Estimates from a network trained on simulations for known or invented materials:

Q: What does ML-r2SCAN+rVV10 give for triclinic H39C23S4N7 (space group P-1, No. 2) (remark: without LO-TO splitting)?
A: The maximum zone-center phonon frequency (no LO-TO splitting) is 3430 cm^-1.

Q: What does ML-r2SCAN+rVV10 give for tetragonal Ca6Sb3BiP2 (space group P-4m2, No. 115)?
A: The shear modulus is 20.6 GPa.

Task: estimate the ML-r2SCAN+D4 result for the (100) surface of GeTaTe6 (space group C2/m).
Answer: work function 4.66 eV

Task: estimate the ML-r2SCAN with HSE06 band edges result for the ZrB12/ZnO(000-1) interface (remark: this method failed a lab check).
Answer: ΦBn -0.24 eV